Estimates, from a fitted model

Columns: ML-estimated thermal conductivity [W m⁻¹ K⁻¹]; ML-estimated modulus of compression [GPa]; ML-estimated Young modulus [GPa]
Ce$_3$Ti$_3$HO$_{11}$ = 1.8, 144, 181
TiV$_2$O$_7$ = 3.9, 58, 95
Al$_{0.34}$In$_{0.66}$As = 6.3, 66, 81
Na$_3$Zr$_3$SnP$_{13}$ = 2.0, 48.4, 77
ScRbTe$_2$ = 1.5, 31.4, 47.6
Ba$_2$Ga$_2$Sb$_3$ = 1.2, 35.6, 53
SnPdSb (F$\bar{4}$3m, No. 216) = 18, 94, 94
Ti$_{0.3}$CoSbS$_{0.7}$ = 4.4, 114, 177